# ML estimates for possibly hypothetical materials (not simulated directly)

When orthorhombic Cs2MnTe2 (Ibam) is calculated with ML-r2SCAN+rVV10 shifted to the HSE06 gap, the refractive index nc at 589 nm is 2.34.
We ran ML-r2SCAN+rVV10 shifted to the HSE06 gap on monoclinic C12H14N2HgO4 (C2/c) and found that its α at 589 nm (direct transitions only) is 0.0 per μm.
We ran ML-r2SCAN+rVV10 on trigonal Y3MgSb6Te2Se12 (P-3m1) and found that its plasma frequency along the direction where it is lowest is 0.48 eV.
When CrRh2CoP2 (Pmc21) is calculated with ML-DFT-r2SCAN, the single-crystal elastic constant C12 is 147 GPa.